Machine-learning estimates for possibly hypothetical materials (not simulated directly)

According to ML-DFT-r2SCAN, a neutral Cu vacancy in Cu3Al4 in I4/mmm (Cu-rich) has a defect formation energy of 0.4 eV.
At the ML-DFT-r2SCAN level, a neutral vacancy on the oxygen sublattice (V_O) in orthorhombic Rb2TiAs2O8 in P222_1 (O-rich) shows a defect formation energy of 2.0 eV.
At the ML-DFT-r2SCAN level, a neutral vacancy on the silver sublattice (V_Ag) in orthorhombic AgRuO3 in Pnma (Ag-rich) shows a defect formation energy of 1.0 eV.
According to ML-DFT-r2SCAN, a neutral vacancy on the silicon sublattice (V_Si) in orthorhombic dicobalt silicide in Pnnm (Si-rich) has a defect formation energy of 2.7 eV.
At the ML-DFT-r2SCAN level, a neutral vacancy on the oxygen sublattice (V_O) in rhombohedral InPtBa2O6 in R-3m (O-rich) shows a defect formation energy of 1.5 eV.
At the ML-DFT-r2SCAN level, a neutral Al vacancy in AlSiP3 in Pnma (Al-rich) shows a defect formation energy of 3.7 eV.
According to ML-DFT-r2SCAN, a neutral vacancy on the oxygen sublattice (V_O) in triclinic Zr3SeO8 in P-1 (O-rich) has a defect formation energy of 3.1 eV.
At the ML-r2SCAN+U level, a neutral vacancy on the titanium sublattice (V_Ti) in orthorhombic WTiO4 in Cmmm (Ti-rich) shows a defect formation energy of 6.0 eV.
At the ML-DFT-r2SCAN level, a neutral vacancy on the hafnium sublattice (V_Hf) in monoclinic Os2W12Zr2Ta2Hf in C2/m (Hf-rich) shows a defect formation energy of 4.4 eV.
At the ML-DFT-HSE06 level, a neutral O vacancy in C2H8Cl2N4O2Zn in P-1 (O-rich) shows a defect formation energy of 3.3 eV.
According to ML-DFT-r2SCAN, a neutral vacancy on the oxygen sublattice (V_O) in orthorhombic Lu2GeO5 in Pnma (O-rich) has a defect formation energy of 4.2 eV.
According to ML-r2SCANh, a neutral vacancy on the selenium sublattice (V_Se) in triclinic Mo6LiCu3Se8 in P-1 (Se-rich) has a defect formation energy of 3.0 eV.
According to ML-DFT-r2SCAN, a neutral vacancy on the nickel sublattice (V_Ni) in cubic nickel monoaluminide in P2_13 (Ni-rich) has a defect formation energy of 1.5 eV.
According to ML-DFT-r2SCAN, a neutral vacancy on the nitrogen sublattice (V_N) in tetragonal Ga2Cd2Sr2N in I4_1/amd (N-rich) has a defect formation energy of 2.0 eV.
At the ML-r2SCAN+rVV10 level, a neutral vacancy on the tin sublattice (V_Sn) in rhombohedral SnY2BaSbTe7 in R-3m (Sn-rich) shows a defect formation energy of 0.8 eV.
According to ML-r2SCAN+rVV10, a neutral Rh vacancy in Th4Rh7As6 in Im-3m (Rh-rich) has a defect formation energy of 0.8 eV.
According to ML-DFT-r2SCAN, a neutral Pd vacancy in Pd3Sn2 in Pnma (Pd-rich) has a defect formation energy of 1.0 eV.
At the ML-DFT-r2SCAN level, a neutral In vacancy in LaRuIn4 in Pmma (In-rich) shows a defect formation energy of 1.5 eV.
According to ML-DFT-r2SCAN, a neutral vacancy on the scandium sublattice (V_Sc) in monoclinic MnScC2 in C2 (Sc-rich) has a defect formation energy of 4.4 eV.
At the ML-r2SCAN+rVV10 level, a neutral vacancy on the antimony sublattice (V_Sb) in monoclinic Bi3Ga3LiSbS12 in Cm (Sb-rich) shows a defect formation energy of 2.6 eV.
According to ML-DFT-r2SCAN, a neutral Ca vacancy in Ca4AgCd3 in P4/mmm (Ca-rich) has a defect formation energy of 1.6 eV.
At the ML-DFT-r2SCAN level, a neutral vacancy on the oxygen sublattice (V_O) in monoclinic Ru3Ca4O10 in P2_1/c (O-rich) shows a defect formation energy of 3.8 eV.
According to ML-r2SCAN+rVV10, a neutral vacancy on the sulfur sublattice (V_S) in rhombohedral CrRbGeSe2S2 in R3 (S-rich) has a defect formation energy of 2.0 eV.
At the ML-DFT-r2SCAN level, a neutral N vacancy in CaTiN2 in Pna21 (N-rich) shows a defect formation energy of 4.1 eV.